Estimates, from a fitted model

For each compound: ML-estimated band gap [eV]; ML-estimated static dielectric constant ε(0); ML-estimated mean atomic volume [Å³/atom]; ML-estimated thermal conductivity [W/mK]; ML-estimated thermal expansion coefficient [10⁻⁶/K]
Nd4Si3S6O6 = 3.76, 13.1, 17.8, 1.83, 10
EuGdW3O12 = 3.71, 11.8, 13.9, 2.97, 6.4
SrH2C2ClN3 = 4.73, 6.4, 13.3, 2.01, 22
Al0.85In0.15N = 4.56, 9.9, 11.1, 15.2, 4.4
Li2Cd3(SiO3)4 = 5.15, 7.8, 11.7, 3.34, 8
KLaGeSe4 = 2.46, 11.7, 30, 0.93, 19
K1.94Rb0.06S = 2.21, 5.9, 34, 2.96, 30
CdMgSnSe4 = 1.91, 9.9, 28, 1.33, 8
Cs4Se3Pb = 2.32, 8.7, 43, 0.495, 30
CaScAlZn3O7 (P63mc) = 4.45, 11.1, 11.9, 5.6, 6.3
Zn1.1Y1.8Ge0.092Sn0.008Se4 = 1.88, 12.6, 25, 1.63, 10
Cd0.2Ga0.82Sb0.8Te0.18 = 0.77, 15.3, 29, 4.68, 7.0
ScTlS1.25Se0.75 (P63/mmc) = 1.28, 29.3, 24, 1.25, 16
LiTlSe2 = 1.41, 13.5, 26, 1.42, 12
Ni3WO6 (R3) = 2.81, 13.2, 10.2, 5.2, 10
C0.98N0.02 (Fd-3m) = 4.29, 5.7, 6.2, 906, 1.3
AlAgP2S6 = 2.83, 10.3, 21, 1.82, 14
LaMgAsO = 1.87, 20.4, 20, 4.22, 12
BiSeCl0.68I0.32 = 1.36, 40.2, 29, 0.67, 21
BaTb2PtS5 = 1.61, 18.7, 23, 1.31, 12
Al3Ni2O19P5 = 4.97, 5.9, 11.7, 4.24, 7.3
MnGd2VO6 = 1.15, 22.8, 11.9, 2.38, 10
B2SnO4(OH)2 = 4.62, 6.7, 9.6, 4.57, 14
Mg0.75Mn0.25GeN2 = 3.19, 10.1, 12.1, 10.9, 4.2